triclinic La₃Mn₆SiSn₂N₃ (P1̄)
functional: ML-HSE06 hybrid DFT
estimated energy gap: 0.0 eV

orthorhombic Li₂Mn₂Si₂O₇ (Ama2)
functional: ML-r2SCAN+U and HSE06
high-frequency dielectric constant: 2.9

monoclinic NHS₂O₄F₂(311) surface (P2₁)
functional: ML-RPBE
E_ads(H) from RPBE: 1.1 eV

Si-terminated La₂SiO₅(010) covered by K(110)
functional: ML-r2SCAN+rVV10 with HSE06 band edges
φBn: 1.0 eV

UMn6Ge6 (P4/mmm)
functional: ML-r2SCAN meta-GGA
bulk modulus B0: 94 GPa

rhombohedral V₃NbC₄(101̄1) surface (R3̄m)
functional: ML-r2SCAN meta-GGA
γ_surf: 2.6 J/m^2

tetragonal Y₃AlZn₄Cr₃GaS₁₆ (I4₁/a)
functional: ML-DD-RSH-CAM with spin-orbit coupling
estimated energy gap: 2.4 eV

triclinic Li₁₂BiFe₄O₃(CuPO₄)₃(PO₄)₄(OCu) (P1)
functional: ML-r2SCAN+U
bulk modulus B0: 74 GPa

hexagonal BaPtZn(112̄0) surface (P6₃/mmc)
functional: ML-r2SCAN meta-GGA
γ_surf: 0.7 J/m^2

tetragonal BaSr₂F₆ (I4/mmm), Sr monovacancy (V_Sr), optimal growth conditions for forming the defect
functional: ML-r2SCAN with HSE06 band edges
remark: further charges may be stable
defect formation energy with EF halfway between the VBM and CBM: -1.0 eV

orthorhombic MgVB₁₄ (Imma)
functional: ML-r2SCAN meta-GGA
modulus of elasticity in shear: 197 GPa

amorphous Hf56Zn26La11Fe7 oxide
functional: ML-r2SCAN with HSE06's shift
remark: a learned potential made the glass; this method failed a lab check
estimated optical gap E_opt from Tauc extrapolation: 4.7 eV

orthorhombic AuAsSe₃ (Pnma)
functional: ML-r2SCAN+D4
bulk modulus B0: 24 GPa

GaSb₀.₄₃₇₅As₀.₅₆₂₅–Al₀.₂₅In₀.₇₅P heterointerface, pseudomorphic on InP(110)
functional: ML-HSE06 with spin–orbit coupling
remark: this method failed a lab check
VBO (GaAs₀.₅₆₂₅Sb₀.₄₃₇₅ − In₀.₇₅Al₀.₂₅P): 0.9 eV

hexagonal TiVFe₆SnSb₂(101̄2) surface (P6̄m2)
functional: ML-r2SCAN meta-GGA
WF: 4.1 eV

monoclinic RhPdB (P2₁/m)
functional: ML-r2SCAN meta-GGA
intrinsic resistivity at 300 K: 12 uOhm cm